Task: estimate the ML-r2SCAN with HSE06 band edges result for MgAu on GaSb(110) (remark: this method failed a lab check).
Answer: Schottky barrier to the valence band 0.17 eV

Q: What does ML-r2SCAN with HSE06 band edges give for the AlGaN2 (10-10)–IrGe interface (remark: this method failed a lab check)?
A: The Schottky barrier to the valence band is 2.26 eV.